amorphous Al84La16 oxide by ML-r²SCAN with HSE06's shift (remark: a learned potential made the glass; this method failed a lab check) => estimated optical band gap E_g from the Tauc plot 6.26 eV
52.8TeO2-25.8Nb2O5-21.4ZnO glass (mol%) by ML-r²SCAN with HSE06's shift (remark: a learned potential made the glass; this method failed a lab check) => estimated optical band gap E_g from the Tauc plot 3.82 eV